Output of a DFT surrogate for materials that may not exist (not first-principles results).

Within ML-DFT (r2SCAN), the Cu_La + La_Cu antisite pair in Cu4Mg8La [I4/mmm] (charge: 0) is found to have an energy to exchange two nearby atoms of 2.2 eV. the interface of KxAg1−xNbO3 (x = 0.5) with PbSnO3 on LaScO3(001) was studied in an ML model of a dielectric-dependent hybrid+SOC (remark: this method failed a lab check), where its hole barrier from the first layer into the second equals -0.1 eV. Within ML-DFT (r2SCAN), Ga7Cd8SbP8S8 [P1] (temperature: 300) is found to have a mean lattice thermal conductivity with one isotope of each element at 300 K by the Boltzmann equation in r2SCAN of 5 W/(m K). ZrHfGdAs2 [P4332] was studied in ML-DFT (r2SCAN), where its shear modulus equals 60 GPa. melt-quenched amorphous (Ta2O5)0.325(SiO2)0.411(MgO)0.265 was studied in an ML model of a learned potential, where its density equals 5.1 g/cm³. CaIn2O(BO3)2 [R32] was studied in ML-DFT (r2SCAN), where its energy of formation equals -2.3 eV per atom. Zr4CSb2N [P-3m1] was studied in ML-DFT (r2SCAN), where its resistivity at 300 K equals 35 μΩ cm. Within ML-hybrid DFT (HSE06), IrInHf2O6 [C2/c] is found to have an estimated band gap of 2.5 eV. amorphous SiO2/HfO2 with an oxide layer of 50% Ce and 50% In was studied in ML-DFT (r2SCAN) (remark: a learned potential made the glass; this method failed a lab check; the HfO2 is largely crystalline), where its threshold shift equals -0.34 V. a-Mg0.7Al0.3O1.15 on an InP substrate was studied in ML-r²SCAN with hybrid band edges (remark: a learned potential made the glass; this method failed a lab check), where its electron barrier equals 2.3 eV. The (010) surface of Li2BaSiS4 [I222] (from the bulk band edges) was studied in ML-hybrid DFT (HSE06), where its ionization potential equals 6.7 eV. Within ML-DFT (r2SCAN), BaCaHfZrO6 [F-43m] is found to have an electronic permittivity by r2SCAN of 4.3. Pd (110)/ML SnSe2 was studied in ML-r²SCAN+rVV10, where its unrelaxed work of separation equals 2.3 J/m². Sn8Cu9Li15Ge4O36 [P-1] was studied in ML-r²SCAN+U, where its electronic permittivity equals 4.0. The (100) surface of Ti16In3Ga3O8 [C2/m] was studied in ML-DFT-PBEsol, where its work function equals 3.9 eV. Within ML-r²SCAN+rVV10, ReBiCo [C2/m] is found to have an estimated band gap of 0.0 eV. ScMg14AgS16 [I-42m] was studied in ML-r²SCANh, where its energy of formation equals -1.6 eV per atom. the interface of Si0.6875Ge0.1875Sn0.125 with Si1−xGex (x = 0.84375) on Si0.75Ge0.25(001) was studied in ML-HSE06+SOC (remark: this method failed a lab check), where its electron barrier from the first layer into the second equals 0.3 eV. amorphous Cu47Y37Hf16 oxide was studied in ML-r²SCAN with HSE06's shift (remark: a learned potential made the glass; this method failed a lab check), where its estimated Tauc gap equals 3.9 eV. The (100) surface of PtIr2Ni2 [C2/m] was studied in ML-DFT (r2SCAN), where its surface energy equals 2.4 J/m². The (001) surface of Ag6InZn11Y2Sr10 [C2/m] was studied in ML-RPBE, where its adsorption energy of Cl by RPBE equals -2.5 eV. Within ML-r²SCAN+D3, melt-quenched amorphous Si37Sb26Se29S8 (at.%) (remark: a learned potential made the glass) is found to have an estimated gap without tail states of 1.4 eV. Within ML-DFT (r2SCAN), Zn2Y3 [Immm] is found to have an energy of formation of -0.3 eV per atom. U2Rb4TeS7 [P4/n] was studied in ML-r²SCAN+rVV10, where its hole mass equals 1.8 m_e. Within ML-DFT (r2SCAN), the (11-3) surface of TiVN [P21/c] is found to have a surface energy of 2.5 J/m². A neutral S vacancy in KCuThS3 [Cmcm] (S-rich) was studied in ML-r²SCAN+rVV10, where its defect formation energy equals 4.2 eV. Within ML-DFT (r2SCAN), the (001) surface of Pd4RhFe5 [P4/mmm] is found to have a work function of 4.5 eV. P2/c Lu2WO6(100) on I4/mcm BaTe2(101) was studied in ML-r²SCAN+rVV10 (remark: this method failed a lab check), where its work of separation equals 1.1 J/m². Sn3NiNb4Y8 [I4/mmm] was studied in ML-DFT (r2SCAN), where its energy of formation equals -0.3 eV per atom. Within ML-r²SCAN+rVV10, I4/mmm In(001) on Fd-3m MgCu2(111) (remark: this method failed a lab check) is found to have a work of separation of 2.1 J/m². Within ML-DFT (r2SCAN), Ce3Y5Si10W2 [Cmmm] is found to have an estimated band gap of 0.0 eV. Al2InS3 [C2/m] was studied in ML-hybrid DFT (HSE06), where its electronic permittivity equals 5.6.